formula & space group & system & functional & remark & result \\
\hline
Ra5Co5O14 & C2 & - & ML-r²SCAN+U & - & spacing of the two lowest conduction bands in the spin channel of the CBM 0.0 eV \\
Sr8Ag6Bi7SbF42 & P-1 & - & ML-r²SCAN shifted to the HSE06 gap & - & direct absorption edge (α = 10 μm⁻¹) 4.5 eV \\
CdMnSc2S5 & Pbam & - & ML-DFT (r2SCAN) & - & E_coh 4.7 eV per atom \\
NiCoTe4 & P2/m & - & ML-r²SCAN+rVV10 & - & density of states at the Fermi energy including spin-orbit interaction 0.35 per eV per atom \\
Li2PbSnCl6 & R3 & - & ML-r²SCAN+rVV10 & - & V/N 25 Å³/atom \\
YbLuO3 & R-3 & at 300 K & ML-DFT (r2SCAN) & - & thermal-conductivity-weighted median phonon lifetime 35 ps \\
La4GaIn3 & P4/mmm & - & ML-DFT (r2SCAN) & - & second-order elastic constant C33 63 GPa \\
Ti2NiPdCu2Sn2 & P-4m2 & - & ML-DFT (r2SCAN) & - & K/μ 4.2 \\
NGaGe3 & Cmmm & - & ML-DFT (r2SCAN) & - & imaginary part of the dielectric constant due to interband transitions at 1.5 eV 10 \\
TaNi6Te2 & I4mm & - & ML-DFT (r2SCAN) & - & reflectance at 633 nm 58 % \\
yttrium oxysulphate & I41/acd & - & ML-DFT (r2SCAN) & - & electronic polarizability 11 Å³ per formula unit \\
Ta3Ti3Sb2 & Pmm2 & - & ML-DFT (r2SCAN) & - & second-order elastic constant C13 111 GPa \\
La2Pt9Cd & Cmmm & - & ML-DFT (r2SCAN) & - & imaginary part of the dielectric constant due to interband transitions at 0.5 eV 69 \\
Sr3CdON2 & P4/mmm & - & ML-r²SCAN with spin–orbit coupling & - & CB spin-splitting coefficient α 0.000 eV Å \\
Sr4TiSb4 & P42/nmc & - & ML-r²SCAN+rVV10 & - & second-order elastic constant C66 31 GPa \\
Ti2Mn4NiP4Pd & C2/m & - & ML-DFT (r2SCAN) & - & universal elastic anisotropy index 0.28 \\
CaPdZn & Imma & - & ML-DFT (r2SCAN) & - & negative of the ratio of the real to the imaginary part of the permittivity at 633 nm 1.0 \\
Ca5Hf3Sc3NiO18 & P212121 & - & ML-r²SCAN+U & - & total magnetic moment per atom 0.03 Bohr magnetons per atom \\
Zn2SnSe4 & I-4 & antimony at the tin position & ML-DD-RSH-CAM & further charges may be stable & (+1/0) CTL below the CBM 0.8 eV \\
Sr3Zn4NiAu4 & I-4 & - & ML-DFT (r2SCAN) & - & reflectance at the dip minimum 61 % \\
Ag3(PF6)I2 & C2/m & - & ML-DFT (r2SCAN) & - & predicted Eg (direct) 2.6 eV \\
BaMo3Ge & Cm & - & ML-DFT (r2SCAN) & - & total solar absorptance of an opaque surface 47 % \\
HfPdSn & P-62m & - & ML-DFT (r2SCAN) & - & E-modulus 124 GPa \\
LaHfCo & P4/nmm & - & ML-DFT (r2SCAN) & - & longitudinal wave velocity 3.6 km/s \\
(11-21) Y3Ga5TiO14 surface & P321 & - & ML-r²SCAN+U & - & predicted surface gap 2.9 eV \\
GaPtSi3 & Cmmm & - & ML-DFT (r2SCAN) & - & reflectance at 633 nm 49 % \\
Ba2Ag6Pd3Au4 & P3m1 & - & ML-DFT (r2SCAN) & - & resistivity–mean free path product along the best axis 17 ×10⁻¹⁶ Ω m² \\
Cs2PtPo2 & Immm & - & ML-r²SCAN+rVV10 shifted to the HSE06 gap & - & refractive index along the c axis at 589 nm 2.5 \\
La4TiRh5 & P4/mmm & - & ML-DFT (r2SCAN) & - & θD 184 K \\
PrGa4GePd7W & P4/mmm & - & ML-DFT (r2SCAN) & 4f levels left out & predicted band gap in the presence of spin-orbit coupling 0.0 eV \\
Mg4Ru3Cu & I422 & - & ML-DFT (r2SCAN) & - & imaginary part of the dielectric constant due to interband transitions at 1.5 eV 28 \\
BaCaZnAsP & Cmc21 & - & ML-DFT (r2SCAN) & - & largest longitudinal piezoelectric voltage constant 128 mV m/N \\